formula & symmetry & case & functional & ionization potential (IP) [eV] \\
\hline
AuRb₃Si₄(102) & Pmmn & from the bulk band edges & ML-HSE & 2.76 \\
RbBeScO3 & P21/m & (010) surface, from the bulk band edges & ML-r2SCAN+U & 4.32 \\
LaInP₂O₈(0001) & P3̄ & from the bulk band edges & ML-r²SCAN & 6.16 \\
MnCu₆La₄S₁₀(001) & P1̄ & from the bulk band edges & ML-HSE & 5.66 \\